Estimated by a model fitted to DFT

Fm-3m TiC(100) on Pnma TlF3(010) was studied in surrogate r2SCAN+rVV10 (remark: this method failed a lab check: work of separation), where its work of separation equals 2.51 J/m².